Machine-learning estimates, not calculations

film of Fe(100) [Im-3m] on YH2(110) [Fm-3m] by estimated r2SCAN+rVV10 => work of separation W_sep 2.19 J/m^2
film of NbGa3(001) [I4/mmm] on InF3(10-14) [R-3c] by estimated r2SCAN+rVV10 (remark: this method failed a lab check: work of separation) => work of separation W_sep 1.66 J/m^2
film of ZrAl3(001) [I4/mmm] on Ni3P(110) [I-4] by estimated r2SCAN+rVV10 => work of separation W_sep 3.14 J/m^2
Pm-3m HoHg(110) on P41212 SiO2(001) by estimated r2SCAN+rVV10 (remark: this method failed a lab check: work of separation) => work of separation W_sep 2.67 J/m^2
film of Ge(110) [Fd-3m] on Ba3P4(100) [Fdd2] by estimated r2SCAN+rVV10 => work of separation W_sep 1.25 J/m^2
Ce(001)/NbC(001) interface by estimated r2SCAN+rVV10 (remark: this method has passed no lab check, and failed one on pairs that react) => work of separation W_sep 2.37 J/m^2
P6/mmm CoSn(0001) on P63/mcm Ta5N6(0001) by estimated r2SCAN+rVV10 => work of separation W_sep 3.41 J/m^2
film of BaMg2Sb2(10-11) [P-3m1] on AgYTe2(100) [P-421m] by estimated r2SCAN+rVV10 => work of separation W_sep 0.34 J/m^2
Pm-3m FeRh(100) on F-43m CdSe(110) by estimated r2SCAN+rVV10 (remark: this method failed a lab check: work of separation) => work of separation W_sep 1.75 J/m^2
film of KAgO(101) [I4/mmm] on BiNbO4(010) [Pnna] by estimated r2SCAN+rVV10 => work of separation W_sep 0.78 J/m^2
film of PtGe(001) [Pnma] on MgF2(100) [P42/mnm] by estimated r2SCAN+rVV10 (remark: this method failed a lab check: work of separation) => work of separation W_sep 0.25 J/m^2
Be(0001)/B-terminated AlB2(0001) interface by estimated r2SCAN+rVV10 (remark: this method has passed no lab check, and failed one on pairs that react) => work of separation W_sep 3.04 J/m^2
Ba(110) on LaAlO3(10−14) (rhombohedral perovskite structure) by estimated r2SCAN+rVV10 (remark: this method failed a lab check: a work of adhesion's change between two substrates) => work of separation W_sep 0.98 J/m^2
Fm-3m MgO(100) on I-4m2 KGa3(112) by estimated r2SCAN+rVV10 => work of separation W_sep 0.46 J/m^2
film of LiCoO2(10-14) [R-3m] on PrScO3(100) [Pnma] by estimated r2SCAN+rVV10 => work of separation W_sep 1.63 J/m^2
Pd(001)/Na2O(111) interface by estimated r2SCAN+rVV10 (remark: this method failed a lab check: a work of adhesion's change between two substrates) => work of separation W_sep 0.75 J/m^2
film of CuInSe2(110) [I-42d] on LaScO3(100) [Pnma] by estimated r2SCAN+rVV10 => work of separation W_sep 1.08 J/m^2
film of PrAlO3(01-12) [R-3c] on CuBSe2(101) [I-42d] by estimated r2SCAN+rVV10 => work of separation W_sep 1.28 J/m^2
Cu(001)/Nb2C(01−11) interface by estimated r2SCAN+rVV10 (remark: this method has passed no lab check, and failed one on pairs that react) => work of separation W_sep 3.28 J/m^2
Rh(111)/B-terminated AlB2(0001) interface by estimated r2SCAN+rVV10 (remark: this method has passed no lab check, and failed one on pairs that react) => work of separation W_sep 4.31 J/m^2
film of SrSn2As2(0001) [R-3m] on Sr2Sn(100) [Pnma] by estimated r2SCAN+rVV10 (remark: this method failed a lab check: work of separation) => work of separation W_sep 0.68 J/m^2
Pmmn Cu3Al(001) on C2/m Ni3Sn4(100) by estimated r2SCAN+rVV10 => work of separation W_sep 2.89 J/m^2
film of Tl(10-11) [P63/mmc] on Nb2GaC(0001) [P63/mmc] by estimated r2SCAN+rVV10 => work of separation W_sep 2.33 J/m^2
film of ZrN(100) [Fm-3m] on Sc3InN(110) [Pm-3m] by estimated r2SCAN+rVV10 => work of separation W_sep 1.7 J/m^2
film of NbTe2(20-1) [C2/m] on Si2N2O(100) [Cmc21] by estimated r2SCAN+rVV10 (remark: this method failed a lab check: work of separation) => work of separation W_sep 0.67 J/m^2
film of TmIn3(110) [Pm-3m] on RbO(011) [Immm] by estimated r2SCAN+rVV10 (remark: this method failed a lab check: work of separation) => work of separation W_sep 0.69 J/m^2
Ce(001) on TiAl-ended Ti3AlC(111) (antiperovskite structure) by estimated r2SCAN+rVV10 (remark: this method has passed no lab check, and failed one on pairs that react) => work of separation W_sep 2.79 J/m^2
film of In(110) [I4/mmm] on KCl(100) [Fm-3m] by estimated r2SCAN+rVV10 (remark: this method failed a lab check: work of separation) => work of separation W_sep 0.23 J/m^2
Cmce Ga(001) on P42/mnm CrO2(100) by estimated r2SCAN+rVV10 => work of separation W_sep 1.35 J/m^2
film of PtSi(100) [Pnma] on CuSe2(001) [Pnnm] by estimated r2SCAN+rVV10 => work of separation W_sep 1.55 J/m^2
film of YPd3(110) [Pm-3m] on SnO2(110) [P42/mnm] by estimated r2SCAN+rVV10 (remark: this method failed a lab check: work of separation) => work of separation W_sep 2.31 J/m^2
P63/mcm Sc5Ge3(10-10) on P-3m1 Ag2F(01-11) by estimated r2SCAN+rVV10 => work of separation W_sep 3.44 J/m^2